# A fitted model's guesses for known or invented materials (not calculations)

ML-r2SCAN gives Rh2PtZn (P4/mmm) a transverse sound speed of 2.64 km/s.

ML-r2SCAN predicts that Y2HfMg6V11Ir (P-3m1) has a transverse sound speed of 2.55 km/s.

ML-r2SCAN gives manganese gallium oxide (MnGaO2) (R-3m) a transverse sound speed of 3.34 km/s.

ML-r2SCAN predicts that Ca8ScSnBiO14 (R3) has a transverse sound speed of 3.74 km/s.

ML-r2SCAN predicts that CaTi2Ni3 intermetallic (P4/mmm) has a transverse sound speed of 2.88 km/s.

ML-r2SCAN predicts that TiMn4Ga3 intermetallic (P4/mmm) has a transverse sound speed of 2.49 km/s.

ML-r2SCAN predicts that Zr3RuZn2 intermetallic (P4/mmm) has a transverse sound speed of 2.74 km/s.

ML-r²SCAN+U+rVV10 predicts that C4F20CoN4O18V6 (P-1) has a transverse sound speed of 2.20 km/s.

ML-r2SCAN predicts that Sc2Cd2B9N10 (P-4m2) has a transverse sound speed of 4.96 km/s.

ML-r2SCAN predicts that Y5Ta5Si5B2 (P6_3mc) has a transverse sound speed of 3.30 km/s.

ML-r2SCAN predicts that Th2MgCd2In5Hg2 (I4/mmm) has a transverse sound speed of 1.69 km/s.

ML-r2SCAN gives ZnAu3Ru4 intermetallic (P6_3mc) a transverse sound speed of 2.04 km/s.

ML-r²SCAN+rVV10 gives In7AlP8 (F-43m) a transverse sound speed of 2.80 km/s.

ML-r²SCAN+rVV10 gives Sm2Co2Si3H4O14 (P1) a transverse sound speed of 3.27 km/s.

ML-r2SCAN predicts that Mg8ZnIn2 (C2/m) has a transverse sound speed of 2.34 km/s.

ML-r2SCAN gives Pd7Zn2 intermetallic (Cmcm) a transverse sound speed of 2.06 km/s.

ML-r2SCAN gives calcium silver boride (Ca2Ag6B) (Fm-3m) a transverse sound speed of 1.64 km/s.

ML-r2SCAN predicts that YOs4Ga8 intermetallic (P6_3/mcm) has a transverse sound speed of 2.70 km/s.

ML-r2SCAN predicts that Ca3Hf3O8(OH)2 (P-1) has a transverse sound speed of 3.14 km/s.

ML-r2SCAN predicts that osmium carbide (Os7C3) (Pmm2) has a transverse sound speed of 3.53 km/s.

ML-r2SCAN gives AsS2 (Pa-3) a transverse sound speed of 1.96 km/s.

ML-r²SCAN+rVV10 predicts that palladium gallium telluride (PdGaTe4) (C2/m) has a transverse sound speed of 1.68 km/s.

ML-r2SCAN predicts that Y2VWSi2C (Cm) has a transverse sound speed of 3.52 km/s.

ML-r²SCAN+rVV10 gives CsMg4SbAs2 (P-1) a transverse sound speed of 2.23 km/s.

ML-r²SCAN+U predicts that GaTiSbO6 (P-31c) has a transverse sound speed of 4.23 km/s.

ML-r²SCAN+rVV10 gives La12Bi3As6Se2S (P2/m) a transverse sound speed of 2.43 km/s.

ML-r2SCAN predicts that tantalum osmium arsenide (Ta6OsAs2) (P-62m) has a transverse sound speed of 2.31 km/s.

ML-r2SCAN gives scandium titanium nitride (Sc7Ti4N12) (C2/m) a transverse sound speed of 6.00 km/s.

ML-r2SCAN gives Sm2Ti6Co3Rh17 (R-3m) a transverse sound speed of 2.78 km/s.

ML-r2SCAN gives ScCoGa5 intermetallic (P4/mmm) a transverse sound speed of 3.02 km/s.

ML-r2SCAN gives Pu5Ga3 (P-1) a transverse sound speed of 1.49 km/s.

ML-r2SCAN gives Sr2SiAg3Al4 (P-4m2) a transverse sound speed of 2.45 km/s.